Output of a DFT surrogate for known or invented materials.

InMo4 (I4/mmm), (105) slab by ML-r2SCAN -> work function 4.43 eV